Machine-learning estimates, not calculations

ML-HSE06 predicts that Ti replacing a Hf atom paired with a H atom at an interstitial site in monoclinic HfO2 has a binding energy with the Fermi level at mid-gap of 0.2 eV.